# Machine-learning estimates for materials that may not exist (not simulated directly)

Calculations on Be2Si2AsP3 (space group C2) with ML-hybrid DFT (HSE06) yield an electronic contribution to the dielectric constant of 8.6. With ML-r2SCAN+rVV10 with HSE06 band edges, we obtain for the MgSb2O6 (001) (P42/mnm)/TaBO4 (110) (I41/amd) heterointerface a valence band discontinuity ΔE_v (positive if higher in MgSb2O6) of 0.05 eV.